Estimates from a network trained on simulations

Calculations on the V_N defect in C7H6CoN4 (space group C2/c) with ML-r2SCAN with HSE06 band edges (remark: further charges may be stable) yield a (1+/0) CTL above the VBM of 1.49 eV. With ML-r2SCAN+rVV10 with HSE06 band edges, we obtain for the Se_Zn defect in CaZnSe2 (space group P-4m2) (remark: further charges may be stable) a (1+/0) CTL above the VBM of 0.65 eV. Calculations on interstitial H in MgSe (space group P63mc) with ML-r2SCAN+rVV10 with HSE06 band edges (remark: further charges may be stable) yield a (1+/0) CTL above the VBM of 2.01 eV. Calculations on the K_Sr defect in tetragonal double perovskite Sr2CaWO6 with ML-DD-RSH-CAM (remark: further charges may be stable) yield a (1+/0) CTL above the VBM of 1.82 eV. With ML-r2SCAN+rVV10 with HSE06 band edges, we obtain for the Ca_Al defect in AgCdAlTe3 (space group Cm) (remark: further charges may be stable) a (1+/0) CTL above the VBM of 0.01 eV. Calculations on C on H's site in C8H7NO4 (space group P-1) with ML-r2SCAN with HSE06 band edges (remark: further charges may be stable) yield a (1+/0) CTL above the VBM of 1.39 eV. With ML-DFT-HSE06, we obtain for Nb on Zr's site in Ba3Zr2O7 (space group I4/mmm) (remark: further charges may be stable) a (1+/0) CTL above the VBM of 3.87 eV. With ML-r2SCAN with HSE06 band edges, we obtain for the V_O defect in Mg2TiO4 (space group Pbam) (remark: further charges may be stable) a (1+/0) CTL above the VBM of 3.92 eV. With ML-r2SCAN+rVV10 with HSE06 band edges, we obtain for the La_Hg defect in HgCdSeTe (space group R3m) (remark: further charges may be stable) a (1+/0) CTL above the VBM of 0.37 eV. Calculations on the Cl_O defect in NiHfO3 (space group R3c) with ML-r2SCAN with HSE06 band edges (remark: further charges may be stable) yield a (1+/0) CTL above the VBM of 4.35 eV. Calculations on the Hg_i defect in SrHg2S3 (space group Imm2) with ML-r2SCAN+rVV10 with HSE06 band edges (remark: further charges may be stable) yield a (1+/0) CTL above the VBM of 1.44 eV. With ML-r2SCAN with HSE06 band edges, we obtain for the V_Y defect in YN (space group P63mc) (remark: further charges may be stable) a (1+/0) CTL above the VBM of 0.95 eV. With ML-r2SCAN with HSE06 band edges, we obtain for Y on Ag's site in AgGaO2 (space group R-3m) (remark: further charges may be stable) a (1+/0) CTL above the VBM of 1.95 eV. Calculations on the Pb_Tl defect in TlHF2 (space group I4/mcm) with ML-r2SCAN with HSE06 band edges (remark: further charges may be stable) yield a (1+/0) CTL above the VBM of 3.64 eV. Calculations on the In_Cd defect in Cd2TeSe (space group I-42d) with ML-DFT-HSE06 (remark: further charges may be stable) yield a (1+/0) CTL above the VBM of 1.48 eV. Calculations on N on O's site in Ca4Sb2O (space group I4/mmm) with ML-DFT-HSE06 (remark: further charges may be stable) yield a (1+/0) CTL above the VBM of 0.01 eV.